Surrogate-model predictions

crystal, functional, remark, work of separation [J/m²]
cubic iridium(100) covered by orthorhombic chrome carbide (101), ML-r²SCAN+rVV10, -, 5.63
hexagonal tungsten disulfide (0001) covered by orthorhombic Y3Ge5(010), ML-r²SCAN+rVV10, this method failed a lab check: work of separation, 0.51
tetragonal HgCdTe2(001) [zincblende (100)] covered by D8m pentavanadium trisilicide (110), ML-r²SCAN+rVV10, this method failed a lab check: work of separation, 2.16
tetragonal barium orthostannate (001) covered by cubic SnF3(100), ML-r²SCAN+rVV10, -, 0.89
orthorhombic copper monotelluride (001) covered by tetragonal Nb3Si2(100), ML-r²SCAN+rVV10, -, 1.71
hexagonal SrAs(10-10) covered by orthorhombic LaAsTe(001), ML-r²SCAN+rVV10, -, 1.58
Pm-3m PrHg(100) on I4/mcm Cr5B3(001), ML-r²SCAN+rVV10, -, 4
chalcopyrite magnesium germanium phosphide (100) covered by cubic lithium bromide (110), ML-r²SCAN+rVV10, -, 0.57
zinc-blende zinc telluride (110) covered by tetragonal copper aluminum disulfide (110), ML-r²SCAN+rVV10, -, 0.26
rhombohedral LiPb(01-12) covered by hexagonal LaCu2(0001), ML-r²SCAN+rVV10, -, 1.59
R-3m Y2C(0001) on Pnma TiB(001), ML-r²SCAN+rVV10, -, 3.11
cubic strontium fluoride (110) covered by anti-bixbyite magnesium phosphide (110), ML-r²SCAN+rVV10, -, 1.14
P-3m1 CaZn2As2(0001) on P21/m ZrS3(001), ML-r²SCAN+rVV10, -, 0.43
Pm-3m Ti3AlC(110) on Fm-3m PbSe(100), ML-r²SCAN+rVV10, this method failed a lab check: work of separation, 2.85
hexagonal KSnAs(10-10) covered by tetragonal titanium aluminide (110), ML-r²SCAN+rVV10, this method failed a lab check: work of separation, 1.49
orthorhombic YGe3(010) covered by tetragonal molybdenum dioxide (100), ML-r²SCAN+rVV10, -, 2.55
R-3m Sb(01-15) on P4/mmm NbIr(110), ML-r²SCAN+rVV10, -, 2.54
P-3m1 PtSe2(0001) on Pnnm Pd2B(010), ML-r²SCAN+rVV10, -, 1.17
rhombohedral barium hexafluorostannate (10-10) covered by cubic rubidium chloride (100), ML-r²SCAN+rVV10, -, 0.26
orthorhombic Nb3B4(001) covered by cubic dititanium carbide (110), ML-r²SCAN+rVV10, -, 4.43
tetragonal magnesium fluoride (100) covered by cubic zinc gallate (100), ML-r²SCAN+rVV10, -, 0.87
niobium(110)/Ta-terminated Ta2AlC(0001) (211 MAX structure) interface, ML-r²SCAN+rVV10, "this method has passed no lab check, and failed one on pairs that react", 5.3
orthorhombic Sr3As4(110) covered by hexagonal Pt2Si3(10-10), ML-r²SCAN+rVV10, this method failed a lab check: work of separation, 1.19
tetragonal cadmium germanium arsenide (110) covered by fcc platinum(100), ML-r²SCAN+rVV10, this method failed a lab check: work of separation, 3.45
cubic calcium oxide (100) covered by tetragonal MnGa(001), ML-r²SCAN+rVV10, this method failed a lab check: work of separation, 1.05
Pm-3m LiTl(110) on Fm-3m CaF2(111), ML-r²SCAN+rVV10, this method failed a lab check: work of separation, 0.61
Im-3m W(110) on I4/mmm Pa(101), ML-r²SCAN+rVV10, -, 4.74
chalcopyrite CaGeN2(001) covered by cubic Cu3Au(110), ML-r²SCAN+rVV10, this method failed a lab check: work of separation, 1.98
tetragonal magnesium fluoride (101) covered by L12 NbIr3(111), ML-r²SCAN+rVV10, this method failed a lab check: work of separation, 1.17
AgMg(110)/MgB-terminated magnesium diboride (10−14) (aluminium diboride structure) interface, ML-r²SCAN+rVV10, "this method has passed no lab check, and failed one on pairs that react", 1.94
I4/m Nb5Te4(100) on Pca21 ZrO2(100), ML-r²SCAN+rVV10, this method failed a lab check: work of separation, 0.67
cubic potassium hexachloroplatinate (111) covered by tetragonal tin(101), ML-r²SCAN+rVV10, this method failed a lab check: work of separation, 0.41